# Output of a DFT surrogate for known or invented materials (not calculations)

Crystal	Functional	Remark	Estimated optical band gap E<sub>g</sub> from the Tauc plot [eV]
a-Zr<sub>0.53</sub>Hf<sub>0.4</sub>La<sub>0.07</sub>O<sub>0.843</sub>N<sub>0.748</sub>	ML-r2SCAN with HSE06's shift	a learned potential made the glass; this method failed a lab check	3.11
a-As<sub>3</sub>Te<sub>41</sub>Se<sub>56</sub> (at.%)	ML-r2SCAN with HSE06's shift	a learned potential made the glass; this method failed a lab check	0.82